ML estimates for possibly hypothetical materials (not simulated directly):

Crystal, Space group, Case, Theory, Remark, Result
P63/mmc Re(0001) on 4H SiC(0001)A, -, -, ML-r2SCAN+rVV10, this method failed a lab check, work of separation (WoS) 4.79 J m⁻²
YRhIr₂Ga₄, "I4mm, No. 107", -, ML-r2SCAN meta-GGA, -, bulk elastic modulus 148 GPa
Ba₂₄Zr₃RuO₃₁S, "Cm, No. 8", -, ML-r2SCAN meta-GGA, -, bulk elastic modulus 74 GPa
Zn₃BeTe₄, "P4̄3m, No. 215", -, ML-evGW0, -, estimated band gap 3.21 eV
nickel titanate(112̄0) surface, "R3c, No. 161", -, ML-r2SCAN meta-GGA, -, γ_surf 1.53 J m⁻²
cubic Mg₂Ge (110)/zinc-blende ZnTe (110) heterostructure, -, -, ML-r2SCAN+rVV10 with HSE06 band edges, -, valence band offset of Mg₂Ge with respect to ZnTe 0.99 eV
Ga₂V₂S₅, "P3̄m1, No. 164", -, ML-r2SCAN+rVV10, -, bulk elastic modulus 44.4 GPa
TlV₃Fe₂₂Ni₇O₄₇(001) surface, "P1̄, No. 2", -, an ML model of the study of adsorption in HSE06 (starting from r2SCAN's structures), -, HSE06 adsorption energy of OH 0.44 eV
C49 ZrSi₂ (010)/hexagonal InGaO₃ (112̄0) Schottky contact, -, -, ML-r2SCAN+rVV10 with HSE06 band edges, this method failed a lab check, n-type Schottky barrier height -0.18 eV
Lu₂WO₆, "P2₁2₁2₁, No. 19", "gallium at the oxygen position (Ga(O)), optimal growth conditions for forming the defect", ML-r2SCAN with HSE06 band edges, further charges may be stable, defect formation energy E^f for a mid-gap Fermi level 1.47 eV
InRe3N6, P6322, temperature: 300, ML-r2SCAN meta-GGA, -, "Tr(κL)/3 of the isotopically pure material at room temperature (BTE, r2SCAN functional) 28.8 W/m-K"
TiCrGaTc₂Au₃, "Cm, No. 8", -, ML-r2SCAN meta-GGA, -, estimated band gap 0.00 eV